About these data: all values are estimated by a machine-learned model of the named method and are neither calculated nor measured. Some random noise has been added.

If ML-r2SCAN is used for substitutional S at the interface that Si(110) forms with TaNi2Ga (remark: an idealized interface), the resulting best-site segregation energy is -1.6 eV.
Question: For one F atom in an interstitial position at the interface of Ge(111) with an overlayer of Mo2B (remark: an idealized interface), what is the dopant segregation energy (positive if the dopant prefers the semiconductor interior to every interface site) in ML-r2SCAN? Answer: -1.8 eV.
ML-r2SCAN puts the dopant segregation energy (best interface site relative to the semiconductor interior, negative if the interface is preferred) for a single S interstitial placed at the NbNi3 (relaxed from COD 1522733)-on-Si(111) interface (remark: an idealized interface) at -1.97 eV.
We report the ML-r2SCAN minimum segregation energy (interface minus semiconductor interior, at the most favourable site) for an interstitial Li atom at the interface that Si(110) forms with YZn (remark: an idealized interface) as 0.02 eV.
With the ML-r2SCAN functional, the segregation energy (best interface site versus semiconductor bulk, negative values favour pile-up) for interstitial Sc at the interface between AuCu and SiGe(110) (remark: an idealized interface) works out to about -2.6 eV.
The short answer is that the ML-r2SCAN segregation energy (best interface site versus semiconductor bulk, negative values favour pile-up) for an interface between TiSi2 (C54) and Ge(110) containing a single Ti interstitial (remark: an idealized interface) is about -2.69 eV.
ML-r2SCAN predicts the dopant segregation energy (best interface site relative to the semiconductor interior, negative if the interface is preferred) for interstitial Cl at the Ge(110) face beneath a layer of Lu3Si5 (AlB2 type with ordered vacancies) (remark: an idealized interface) to be -4.0 eV.
With the ML-r2SCAN functional, the segregation energy (negative when the best interface site is more stable than a site inside the semiconductor) for a substitutional Zn atom at the interface between WGe2 (MoSi2 type) and Si(001) (remark: an idealized interface) works out to -1.48 eV.
If you need the bulk-to-interface transfer energy (dopant energy at the best interface site minus that in the semiconductor) for the La3Se4/Ge(001) heterointerface hosting an interstitial Sc atom (remark: an idealized interface), ML-r2SCAN gives -1.9 eV.
Within ML-r2SCAN, the segregation energy per dopant atom for Mg at a site normally held by Si sitting between the TiAl2 film and the Si(111) surface (remark: an idealized interface) comes to -4.5 eV.
If you need the interfacial segregation energy for an interstitial N atom placed at the NiSi (MnP type)-on-Ge(110) interface (remark: an idealized interface), ML-r2SCAN gives -1.46 eV.
In ML-r2SCAN, the minimum segregation energy (interface minus semiconductor interior, at the most favourable site) associated with a substitutional Bi atom at the junction of HfIr3 and Si(001) (remark: an idealized interface) is -1.3 eV.
The ML-r2SCAN number for the segregation energy of substitutional C at the interface between ZrPt3 and SiGe(110) (remark: an idealized interface) is about -0.5 eV.
We report the ML-r2SCAN interface segregation energy for one Ag atom in an interstitial position where amorphous Ti0.6Zn0.4O1.6 meets SiGe(001) (remark: an idealized interface; a learned potential made the glass) as about -1.80 eV.
